Predictions of a model fitted to DFT for known or invented materials (not calculations)

According to ML-HSE06, La₈Y₈O₂₅ [P1] has an estimated Eg of 5.2 eV.